To the reader: each result here is what a machine-learned model estimates the named functional would give, not a calculation or measurement. Some random noise has been added.

In ML-r2SCAN, the segregation energy (negative when the best interface site is more stable than a site inside the semiconductor) associated with substitutional C at the interface between Ni (fcc) and SiGe(110) (remark: an idealized interface) is -1.1 eV.
For reference, the ML-r2SCAN interfacial dopant segregation energy for an extra Pd atom between lattice sites at the Si(110) face beneath a layer of Er3Si5 (remark: an idealized interface) is about -2.5 eV.
The ML-HSE06 value of the binding energy for an extra Na atom between lattice sites as a nearest neighbour of Na at a site normally held by Zn in ZnO (P63mc) (remark: all defects neutral) is about 3.1 eV.
Result for a complex of one Cu atom in an interstitial position and Fe on the Ge sublattice at nearest-neighbour separation in germanium, ML-HSE06 level, pair stabilization energy (energy saved by combining two neutral defects into a neutral complex): 1.6 eV.
Note on the nearest-neighbour configuration of interstitial Au and Ti occupying one Al site in wurtzite AlN: neutral-state binding energy with ML-HSE06 is 2.82 eV.
At the ML-r2SCAN level, the segregation energy per atom (most stable interface position minus a position inside the semiconductor) for Ru at an interstitial site at an interface site in the Nb3Sn/Si(110) stack (remark: an idealized interface) is -3.4 eV.
The ML-r2SCAN+rVV10 value of the relaxed work of separation (impurity left on the energetically preferred surface) for TiAl-ended antiperovskite-type Ti3AlC(001) covered first with F at a coverage of 1.43 ML and then with K(110) (remark: this method has passed no lab check, and failed one on pairs that react) is about 0.62 J/m2.
The value we adopt for the ML-r2SCAN+rVV10 film-substrate work of separation (including relaxation, with the impurity remaining on the surface where it is more stable) of a film of TiN(001) on MnP-type PtSi(011) with C at a dose of 3.4e14 cm^-2 at the interface (remark: this method has passed no lab check, and failed one on pairs that react) is 1.6 J/m².
The entry for a single Li interstitial added to a dopant-vacancy complex of composition B3V in germanium records the ML-HSE06 interstitial detachment energy (cost of moving the added interstitial far from the cluster, all species neutral) as 2.0 eV.
Turning to N occupying one Si site as a nearest neighbour of Al occupying one Si site in SiGe, the ML-HSE06 pair stabilization energy (energy saved by combining two neutral defects into a neutral complex) amounts to 1.2 eV.
